Task: estimate the ML-r2SCAN meta-GGA result for Ca₃ZnIn₂ (P4₂/mmc, tetragonal).
Answer: absorption of a small sphere in water (400 to 700 nm) 26.9 μm²/μm³

Q: What does ML-r²SCAN+rVV10 give for SmTe₃ (samarium tritelluride) (Cmcm, orthorhombic)?
A: The absorption of a small sphere in water (400 to 700 nm) is 23.8 μm²/μm³.

Task: estimate the ML-r2SCAN meta-GGA result for Ba₂Ni₃P₃ (Immm, orthorhombic).
Answer: absorption of a small sphere in water (400 to 700 nm) 23.5 μm²/μm³

Task: estimate the ML-r2SCAN meta-GGA result for RuHfZn (P4/nmm, tetragonal).
Answer: absorption of a small sphere in water (400 to 700 nm) 9.2 μm²/μm³

Q: What does ML-r²SCAN+rVV10 give for Sc4P3S (Cmmm)?
A: The absorption of a small sphere in water (400 to 700 nm) is 12.0 μm²/μm³.

Q: What does ML-r2SCAN meta-GGA give for VCo₉Sn₂ (Pnma, orthorhombic)?
A: The absorption of a small sphere in water (400 to 700 nm) is 12.8 μm²/μm³.

Task: estimate the ML-r²SCAN+rVV10 result for SrRhBi₂ (Immm, orthorhombic).
Answer: absorption of a small sphere in water (400 to 700 nm) 19.0 μm²/μm³

Q: What does ML-r2SCAN meta-GGA give for ZnCuAg₃ (C2/c, monoclinic)?
A: The absorption of a small sphere in water (400 to 700 nm) is 31.8 μm²/μm³.

Task: estimate the ML-r2SCAN meta-GGA result for Al₄Ru₃Au (P3, trigonal).
Answer: absorption of a small sphere in water (400 to 700 nm) 14.5 μm²/μm³

Q: What does ML-r2SCAN meta-GGA give for Nb₅InP₂ (I4/mcm, tetragonal)?
A: The absorption of a small sphere in water (400 to 700 nm) is 13.0 μm²/μm³.

Q: What does ML-r2SCAN meta-GGA give for La₂In₅Ge₃ (P4̄m2, tetragonal)?
A: The absorption of a small sphere in water (400 to 700 nm) is 12.0 μm²/μm³.

Q: What does ML-r2SCAN meta-GGA give for ScHfCo (P4/nmm, tetragonal)?
A: The absorption of a small sphere in water (400 to 700 nm) is 11.9 μm²/μm³.

Task: estimate the ML-r2SCAN meta-GGA result for Sr₃Pt₄As₄ (Pmmm, orthorhombic).
Answer: absorption of a small sphere in water (400 to 700 nm) 18.9 μm²/μm³

Q: What does ML-r2SCAN meta-GGA give for Ba₂HfMgCu₁₂ (P1̄, triclinic)?
A: The absorption of a small sphere in water (400 to 700 nm) is 22.2 μm²/μm³.

Task: estimate the ML-r2SCAN meta-GGA result for TbRe2GeC (Cmcm).
Answer: absorption of a small sphere in water (400 to 700 nm) 14.4 μm²/μm³

Q: What does ML-r2SCAN meta-GGA give for YZnCd₅ (P4/mmm, tetragonal)?
A: The absorption of a small sphere in water (400 to 700 nm) is 14.9 μm²/μm³.